compound & symmetry & system & method & remark & result \\
\hline
Cu2GeO5 & R-3m & - & ML-r²SCAN0 & - & electronic part of the relative permittivity (ε$_{el}$) 6.78 \\
glassy P$_{2}$O$_{5}$-SiO$_{2}$ (molar ratio 70.9:29.1) & - & - & ML-r²SCAN+rVV10 & a learned potential made the glass & formation energy relative to the pure elements -2.32 eV per atom \\
amorphous Si61Ta39 oxide & - & - & ML-r²SCAN with HSE06's shift & a learned potential made the glass; this method failed a lab check & predicted optical gap E$_{opt}$ from Tauc extrapolation 5.22 eV \\
cubic La$_{2}$Lu$_{3}$B$_{3}$SbO$_{14}$ & P2$_{1}$3, No. 198 & - & ML-HSE06 & - & electronic part of the relative permittivity (ε$_{el}$) 3.74 \\
film of VPt$_{2}$ on InAlAs$_{2}$(110) & - & - & ML-r²SCAN with HSE06 band edges & this method failed a lab check & φ$_{Bn}$ 0.55 eV \\
tetragonal Cs$_{2}$RbTaPo$_{4}$ & I-42m, No. 121 & vacancy-mediated rubidium self-diffusion, path: the easiest & ML-HSE06 on a learned potential's paths & - & E$_{m}$ 0.55 eV \\
K6Na3GaSb4 & P21/c & - & ML-r2SCAN & - & modulus of elasticity in shear 9.9 GPa \\
PbSn0.5Ti0.5O3/PbZr0.25Ti0.75O3 on SrTiO3(001) & - & - & an ML model of a dielectric-dependent hybrid + SOC & this method failed a lab check & CBO (second layer − the first layer) -0.48 eV \\
monoclinic FeCo$_{3}$Ir & C2/m, No. 12 & - & ML-r2SCAN & - & unscreened plasma frequency 5.19 eV \\
Sr$_{4}$P$_{2}$O(101) [I4/mmm] on a Na$_{2}$O(110) [Fm-3m] substrate & - & - & ML-r²SCAN+rVV10 with HSE06 band edges & - & VBO (film − the substrate) 2.19 eV \\
ZnAlPS & Pca21 & Cl on S's site & an ML model of the study of a defect (r²SCAN+rVV10, against HSE06's band edges) & further charges may be stable & formation energy of the defect with the Fermi level at mid-gap, under growth conditions that favour it 0.57 eV \\
Zn2InAsTe2 & Imm2 & (010) surface, from the bulk band edges & ML-HSE06 & - & ionisation energy 5.40 eV \\
tetragonal Cu$_{2}$BeSiSe$_{4}$ & I-42m, No. 121 & magnesium atom occupying a copper lattice site (Mg$_{\mathrm{Cu}}$), in the growth that favours it most & ML-r²SCAN with HSE06 band edges & further charges may be stable & formation energy (E$_{F}$ = E$_{g}$/2) 1.19 eV \\
LiAgPb2F6 & R-3 & (0001) surface & ML-r2SCAN & - & ionisation energy 5.62 eV \\
Zn(0001) bonded to CaO(110) & - & - & ML-r²SCAN+rVV10 with HSE06 band edges & - & φ$_{Bn}$ 1.87 eV \\
tetragonal Th$_{3}$I$_{2}$N$_{3}$Cl & P4/nmm, No. 129 & (103) surface plane & ML-r2SCAN & - & ionisation energy 4.94 eV \\